Estimated by a model fitted to DFT

With surrogate r²SCAN+rVV10, we obtain for Im-3m tungsten (111) on a R-3m Ba3As2O8 (0001) substrate (remark: this method failed a lab check: work of separation) a work of separation of 0.81 J m⁻².
Calculations on Im-3m Na(110) on P63/mmc NiAs(10-10) with surrogate r²SCAN+rVV10 yield a work of separation of 1.5 J m⁻².
With surrogate r²SCAN+rVV10, we obtain for R-3m Ba2NF(10-14) on I-4 Cu2ZnSnSe4(100) a work of separation of 1.43 J m⁻².
With surrogate r²SCAN+rVV10, we obtain for a calcium (111) coating on ZrO2-terminated barium zirconate (001) (remark: this method failed a lab check: a work of adhesion's change between two substrates) a work of separation of 1.23 J m⁻².
With surrogate r²SCAN+rVV10, we obtain for Cu(001) on Ni2Si(210) (Co2Si structure) (remark: this method has passed no lab check, and failed one on pairs that react) a work of separation of 3.36 J m⁻².
With surrogate r²SCAN+rVV10, we obtain for P6_3/mmc manganese bismuth (10-10) on a P6_3/mmc sodium arsenide (0001) substrate (remark: this method failed a lab check: work of separation) a work of separation of 0.52 J m⁻².
With surrogate r²SCAN+rVV10, we obtain for I41/amd Mo2N(001) on Pm-3m ZrRu(100) a work of separation of 4.07 J m⁻².
With surrogate r²SCAN+rVV10, we obtain for P-3m1 tin diselenide (0001) on a Fm-3m sodium fluoride (100) substrate a work of separation of 0.23 J m⁻².